Estimated by a model fitted to DFT

| Formula | Symmetry | System | Functional | Remark | Transition level above valence band (+2/+1) [eV] |
|---|---|---|---|---|---|
| alpha-Al2O3 | R-3c | Re on Al's site next to interstitial F | surrogate HSE06 hybrid DFT | shallow levels aren't counted | 1.52 |
| ferroelectric orthorhombic HfO2 | - | defect pair of N incorporated on the O sublattice and N incorporated on the O sublattice (N_O–N_O) | surrogate HSE06 hybrid DFT | shallow levels aren't counted | 2.49 |